1. Re3Ru gate on a-ZrO2, interfacial oxygen 2 nm⁻²: ML-r2SCAN (remark: a learned potential made the glass; this method failed a lab check) gate electrode EWF 4.42 eV
2. Ce2SiCl2 [R-3m]: ML-r2SCAN+rVV10 electron effective mass 0.62 m0